1. orthorhombic Cs₂P₃(111)/cubic Cu₂O(111): ML-r²SCAN+rVV10 (remark: this method failed a lab check) ideal work of separation 0.80 J/m^2
2. cubic KI(100)/cubic BaF₂(110): ML-r²SCAN+rVV10 (remark: this method failed a lab check) ideal work of separation 0.33 J/m^2
3. cubic AuZn(110)/cubic Cu(100), fit 3: ML-r²SCAN+rVV10 (remark: this method failed a lab check) ideal work of separation 2.92 J/m^2
4. rhombohedral AlF₃(01-12)/monoclinic Gd₃BiO₃(20-1): ML-r²SCAN+rVV10 (remark: this method failed a lab check) ideal work of separation 1.10 J/m^2
5. hexagonal Ru(0001)/cubic NdMg₂(111), fit 2: ML-r²SCAN+rVV10 (remark: this method failed a lab check) ideal work of separation 3.31 J/m^2
6. orthorhombic BiGaO₃(100)/tetragonal KInTe₂(110): ML-r²SCAN+rVV10 (remark: this method failed a lab check) ideal work of separation 0.45 J/m^2
7. rhombohedral BaTiF₆(01-12)/cubic BP(110): ML-r²SCAN+rVV10 (remark: this method failed a lab check) ideal work of separation 0.47 J/m^2
8. cubic TiN(100)/tetragonal Ga₂Te₅(101): ML-r²SCAN+rVV10 (remark: this method failed a lab check) ideal work of separation 0.84 J/m^2